Estimated by a model fitted to DFT

{"formula": "zinc-blende SZn", "case": "diffusion of Zn-site Y via Zn vacancies, singly negative", "xc": "ML-predicted HSE06", "migration barrier [eV]": 1.59}
{"formula": "bixbyite In2O3", "case": "diffusion of In-site Mn via In vacancies, singly positive", "xc": "ML-HSE06", "migration barrier [eV]": 2.7}
{"formula": "Ga2O3", "sg": "C2/m", "case": "Bi migration by the interstitial mechanism, β-phase, charge +3", "xc": "ML-predicted r²SCAN", "migration barrier [eV]": 1.48}
{"formula": "zinc-blende CdTe", "case": "diffusion of Cd-site Sn via Cd vacancies, doubly negative", "xc": "ML-predicted r²SCAN", "migration barrier [eV]": 1.35}
{"formula": "MgO", "sg": "Fm-3m", "case": "Fe migration by the vacancy mechanism, rock-salt, on Mg's site, paired with a vacancy of Mg, charge 0", "xc": "estimated HSE06", "migration barrier [eV]": 2.57}
{"formula": "hexagonal BN", "case": "Cr diffusing interstitially, triply positive", "xc": "estimated HSE06", "migration barrier [eV]": 0.9}
{"formula": "diamond-cubic C", "case": "Ag diffusing interstitially, net charge 0", "xc": "ML-predicted r²SCAN", "migration barrier [eV]": 0.7}
{"formula": "Si", "sg": "Fd-3m", "case": "Ca migration by the vacancy mechanism, diamond-cubic, on Si's site, paired with a vacancy of Si, charge +2", "xc": "ML-predicted r²SCAN", "migration barrier [eV]": 1.98}
{"formula": "rhombohedral AlLaO3", "case": "B diffusing interstitially, singly negative", "xc": "ML-predicted r²SCAN", "migration barrier [eV]": 1.64}
{"formula": "zinc-blende AlAs", "case": "diffusion of Al-site Sb via Al vacancies, singly negative", "xc": "estimated r²SCAN", "migration barrier [eV]": 2.22}
{"formula": "SiC", "sg": "P63mc", "case": "Cr migration by the vacancy mechanism, 4H, on Si's site, paired with a vacancy of Si, charge -1", "xc": "surrogate r²SCAN", "migration barrier [eV]": 4.02}
{"formula": "θ-Al2O3", "case": "diffusion of O-site Te via O vacancies, net charge 0", "xc": "ML-r²SCAN", "migration barrier [eV]": 4.22}
{"formula": "monoclinic HfO2", "case": "diffusion of Hf-site Ni via Hf vacancies, doubly positive", "xc": "surrogate r²SCAN", "migration barrier [eV]": 2.96}
{"formula": "rutile GeO2", "case": "Pt diffusing interstitially, doubly positive", "xc": "ML-predicted r²SCAN", "migration barrier [eV]": 1.13}
{"formula": "zinc-blende AsB", "case": "diffusion of B-site Ni via B vacancies, doubly negative", "xc": "ML-predicted HSE06", "migration barrier [eV]": 3.44}
{"formula": "diamond-cubic Ge", "case": "diffusion of Ge-site O via Ge vacancies, singly negative", "xc": "ML-estimated HSE06", "migration barrier [eV]": 1.32}
{"formula": "bixbyite O3Y2", "case": "diffusion of Y-site Nb via Y vacancies, doubly negative", "xc": "estimated HSE06", "migration barrier [eV]": 3.18}
{"formula": "β-N4Si3", "case": "C diffusing interstitially, doubly negative", "xc": "estimated r²SCAN", "migration barrier [eV]": 1.1}
{"formula": "rutile O2Sn", "case": "N diffusing interstitially, singly negative", "xc": "ML-estimated HSE06", "migration barrier [eV]": 1.78}
{"formula": "ZrO2", "sg": "P42/nmc", "case": "S migration by the vacancy mechanism, tetragonal, on O's site, paired with a vacancy of O, charge 0", "xc": "surrogate r²SCAN", "migration barrier [eV]": 3.38}
{"formula": "ordered crystalline GaInO4Zn", "case": "Ca diffusing interstitially, doubly positive", "xc": "estimated HSE06", "migration barrier [eV]": 1.04}
{"formula": "zinc-blende GaP", "case": "diffusion of P-site Si via P vacancies, net charge 0", "xc": "surrogate r²SCAN", "migration barrier [eV]": 2.72}
{"formula": "WS2", "sg": "P63/mmc", "case": "Pd migration by the interstitial mechanism, bulk 2H, charge +2", "xc": "surrogate r²SCAN", "migration barrier [eV]": 1.11}
{"formula": "fluorite-type CaF2", "case": "As diffusing interstitially, singly negative", "xc": "ML-estimated r²SCAN", "migration barrier [eV]": 0.72}